## amorphous B48N32C20 (2.186 g/cc)
ML-r²SCAN+rVV10 results
remark: a learned potential made the glass
modulus of elasticity in tension: 207 GPa

## NiAu2Se4(211) surface (space group I41/a)
ML-r²SCAN+U+rVV10 results
surface energy: 0.67 J/m^2

## monolayer phosphorene on Ti(11-20)
ML-r²SCAN+rVV10 results
unrelaxed separation energy per unit area: 6.99 J/m^2

## BaS2 (space group C2/c), substitutional F on the S site
ML-r²SCAN+rVV10 with HSE06 band edges results
remark: further charges may be stable
ε(0/-) − Ev: 1.04 eV

## C12H16Cl2O2 (space group P-1)
ML-r²SCAN+rVV10 results
electron effective mass m*: 5.3 mₑ

## Ti3TaRu4 (space group I4/mmm)
ML-r2SCAN results
shear modulus of elasticity: 114 GPa

## PdPSi (space group P21/c), Se on Si's site, in the growth that favours it most
ML-r²SCAN with HSE06 band edges results
remark: further charges may be stable
defect formation energy at mid-gap: 1.47 eV

## chalcopyrite MgSiSb2, at 300 K
ML-r²SCAN+rVV10 results
lattice thermal conductivity without isotope scattering: 11.5 W m-1 K-1